Approximate values from a learned model for possibly hypothetical materials:

YSnS [P4/nmm, No. 129]
functional: ML-DFT-r2SCAN
reflectivity (633 nm): 51.5 %

Mg8Al3CuAgP2 [P1, No. 1]
functional: ML-DFT-r2SCAN
reflectivity (633 nm): 60.3 %

SrPt3AuTi [P-6m2, No. 187]
functional: ML-DFT-r2SCAN
reflectivity (633 nm): 56.7 %

Mn2InFe2Ni2Ir9 [P4/mmm, No. 123]
functional: ML-DFT-r2SCAN
reflectivity (633 nm): 67.2 %

Zn6RuSi2 [P-62m]
functional: ML-DFT-r2SCAN
reflectivity (633 nm): 54.5 %

BiAlNbO6 [P-31c]
functional: ML-DFT-r2SCAN
reflectivity (633 nm): 21.3 %

Na2SrBi4 [C2/c]
functional: ML-DFT-r2SCAN
reflectivity (633 nm): 51.9 %

IrRu2Bi3 [P4/mmm]
functional: ML-DFT-r2SCAN
reflectivity (633 nm): 56.3 %

CaLaSn4 [C2/m]
functional: ML-DFT-r2SCAN
reflectivity (633 nm): 58.1 %

Pd2SnP [R-3m, No. 166]
functional: ML-r2SCAN+rVV10
reflectivity (633 nm): 67.3 %

Mg2Ag2SnAu2 [P-3, No. 147]
functional: ML-DFT-r2SCAN
reflectivity (633 nm): 70.1 %

HfNiIrGa [Cmc21]
functional: ML-DFT-r2SCAN
reflectivity (633 nm): 53.3 %